{"compound": "tetragonal intermetallic Nb₄ZnAl₄", "space_group": "I4/mmm", "method": "ML-r2SCAN meta-GGA", "plasma frequency along the direction where it is highest [eV]": 4.19}
{"compound": "rhombohedral Bi2 Br13 Cs1 Np1 Sb1", "space_group": "R-3m", "method": "ML-HSE06 hybrid DFT", "estimated smallest valence-to-conduction band separation at the same k-point [eV]": 2.73}
{"compound": "monoclinic Fr1 Ge1 O5 Ta1", "space_group": "C2/c", "method": "ML-r2SCAN meta-GGA", "maximum IR mode intensity [km/mol]": 2146}
{"compound": "tetragonal ordered Ga₀.₅Al₀.₅P", "space_group": "P-4m2", "system": "nickel on the aluminum site, in the growth regime where the defect forms most readily", "method": "ML-r²SCAN with HSE06 band edges", "remark": "further charges may be stable", "formation energy in the +1 charge state with the Fermi level at the valence band maximum [eV]": 1.64}
{"compound": "hexagonal intermetallic YbZnTl", "space_group": "P6₃/mmc", "method": "ML-r2SCAN meta-GGA", "second-order elastic constant C33 [GPa]": 55}
{"compound": "MnSn35H28O6", "space_group": "P-1", "method": "ML-r2SCAN meta-GGA", "r2SCAN band gap without spin-orbit coupling [eV]": 0.79}
{"compound": "NiH2Se2O8", "space_group": "P21/c", "method": "ML-r²SCAN+SOC", "valence-band spin-splitting coefficient α [eV Å]": 0.0000}
{"compound": "cubic C2 Hf8 N1 Ti4 Zn6", "space_group": "Fd-3m", "method": "ML-r²SCAN+rVV10", "λ × ρ0 [×10⁻¹⁶ Ω m²]": 35.9}
{"compound": "tetragonal Cd₂CaSc₂O₆ (cadmium calcium scandium oxide)", "space_group": "I4/mmm", "method": "ML-r2SCAN meta-GGA", "ωLO,max at Γ [cm^-1]": 701}
{"compound": "triclinic K1 Po2 Zn2", "space_group": "P-1", "method": "ML-r²SCAN+SOC", "k-linear conduction-band spin-splitting coefficient [eV Å]": 0.0000}
{"compound": "hexagonal intermetallic HoAlIn", "space_group": "P6₃/mmc", "method": "ML-r2SCAN meta-GGA", "second-order elastic constant C13 [GPa]": 42}
{"compound": "orthorhombic Ba6 O1 S15 Ti5", "space_group": "C222₁", "system": "T/K = 300", "method": "ML-r2SCAN meta-GGA", "4ph percentage of the scattering rate of heat-carrying modes": 12.7}
{"compound": "hexagonal Pt₉Ga₃H₄ (platinum gallium hydride)", "space_group": "P-62c", "method": "ML-r2SCAN meta-GGA", "Debye characteristic temperature [K]": 265}
{"compound": "triclinic As5 O24 P6 Ti1", "space_group": "P1", "method": "ML-r²SCAN+U", "second-order elastic constant C44 [GPa]": 23.1}
{"compound": "ZrSiBi3Pd13", "space_group": "P3m1", "method": "ML-r2SCAN meta-GGA", "interband imaginary permittivity ε″ at 1 eV": 35.2}
{"compound": "tetragonal intermetallic Ba₂SrRu₂", "space_group": "P4/mbm", "method": "ML-r2SCAN meta-GGA", "ν": 0.312}